# Output of a DFT surrogate for materials that may not exist (not calculations)

| formula | symmetry | functional | effective hole mass parallel to the ab plane [mₑ] |
|---|---|---|---|
| Fr1 H8 N4 Y1 | P4̄2m | ML-r2SCAN+rVV10 | 5.6 |